compound & space group & theory & remark & result \\
\hline
amorphous Ti47Al39S14 oxide & - & ML-r2SCAN & a learned potential made the glass & formation energy -2.91 eV/atom \\
TaMg$_4$ & Im$\bar{3}$m, #229 & ML-r2SCAN & - & shear modulus 31.6 GPa \\
CoAl (110)/C (111) (diamond structure) & - & ML-r2SCAN+rVV10 with HSE06 band edges & - & electron barrier 4.00 eV \\
R$\bar{3}$m Ge$_4$As$_2$Te$_7$ (0001)/F$\bar{4}$3m InSb (110) stack & - & ML-r2SCAN+rVV10 with HSE06 band edges & - & valence offset (film less substrate) 0.09 eV \\